crystal	functional	unrelaxed W_sep [J m-2]
monolayer Bi2Se3 on Os(0001)	ML-r2SCAN+rVV10	2.6